Surrogate-model predictions for possibly hypothetical materials (not calculations).

ML-r2SCAN+rVV10 run on Cs2TcICl5 [I4mm] finished: predicted electronic band gap = 1.8 eV
ML-r2SCAN+rVV10 run on amorphous Sb12S66Se22 (remark: a learned potential made the glass) finished: formation energy E_f = 0.0 eV/atom
ML-r2SCAN+rVV10 with HSE06 band edges run on MnAs(10-10)/SrTiO3(100) interface (remark: this method failed a lab check) finished: n-type Schottky barrier = 0.6 eV
ML-r2SCAN run on YGaTeO6 [P2_1] (remark: without LO-TO splitting) finished: highest optical phonon frequency at Γ = 764 1/cm
ML-r2SCAN run on Ni3Lu deposited on amorphous ZrO2 (remark: a learned potential made the glass) finished: work of separation W_sep without relaxation = 3.1 J m⁻²
ML-r2SCAN run on intermetallic LaHf8Sc7Mo32 [P2_1/m] finished: Drude plasma energy ħΩ_p = 3.3 eV
ML-r2SCAN+rVV10 run on Gd(HSeO3)(SeO3)·2H2O [P2_12_12_1] finished: hole effective mass = 8 m0
an ML model of a dielectric-dependent hybrid+SOC run on Pb0.5Ba0.5TiO3/YGaO3 on K0.5Ag0.5Ta0.75Sb0.25O3(001) (remark: this method failed a lab check) finished: conduction band step from Ba0.5Pb0.5TiO3 to YGaO3 = 2.1 eV
ML-HSE06 run on IrSbSe [P2_13], F_Se center (remark: further charges may be stable) finished: (+/0) thermodynamic transition level above the valence band edge = 1.5 eV
ML-r2SCAN run on LiGdP2S6 [P-1] finished: predicted electronic band gap = 2.4 eV
ML-HSE06+SOC run on Al0.75Ga0.25As0.8125P0.1875/In0.125Al0.75Ga0.125P on ZnSe(110) (remark: this method failed a lab check) finished: valence band step from In0.125Al0.75Ga0.125P to Al0.75Ga0.25As0.8125P0.1875 = 0.3 eV
ML-r2SCAN with HSE06 band edges run on ScP on ZnSe(110) (remark: this method failed a lab check) finished: n-type Schottky barrier = 0.9 eV
ML-HSE06 run on BaB2Se4 [Cc] finished: predicted electronic band gap = 3.0 eV
ML-r2SCAN run on tellurium in aluminum at 650 K finished: grain boundary segregation free energy = -1.1 eV
an ML model of a dielectric-dependent hybrid+SOC run on Ba0.5Pb0.5Hf0.5Ti0.5O3/BaSnO3 on AgNbO3(001) (remark: this method failed a lab check) finished: conduction band step from Ba0.5Pb0.5Hf0.5Ti0.5O3 to BaSnO3 = -1.1 eV
ML-HSE06 run on NaMg2Cr2O10H3 [C222_1] finished: predicted electronic band gap = 4.2 eV
ML-r2SCAN run on intermetallic In3Ni5 [Cmcm] finished: Drude plasma energy ħΩ_p = 3.7 eV
ML-r2SCAN with HSE06 band edges run on LaSe/4H-SiC(0001) interface (remark: this method failed a lab check) finished: n-type Schottky barrier = 0.9 eV
an ML model of a dielectric-dependent hybrid+SOC run on NaNbO3/YScO3 on SrTiO3(001) (remark: this method failed a lab check) finished: valence band step from YScO3 to NaNbO3 = -0.1 eV
ML-r2SCAN+rVV10 run on Os(0001)/ScN(001) (remark: this method failed a lab check) finished: interfacial cleavage energy = 2.1 J m⁻²
ML-HSE06 run on Rb2NaGaBr4 [P2/m] finished: predicted electronic band gap = 4.0 eV
ML-HSE06+SOC run on In0.5625Ga0.4375As0.0625P0.9375/In0.25Al0.75As0.25P0.75 on In0.25Ga0.75As(001) (remark: this method failed a lab check) finished: conduction band step from In0.5625Ga0.4375As0.0625P0.9375 to In0.25Al0.75As0.25P0.75 = 0.0 eV
ML-r2SCAN run on neodymium cadmium platinum oxide Nd2CdPtO6 [P2_1/c] finished: G = 53 GPa
ML-r2SCAN run on Ta68La32 metallic glass (remark: a learned potential made the glass) finished: formation energy E_f = 0.3 eV/atom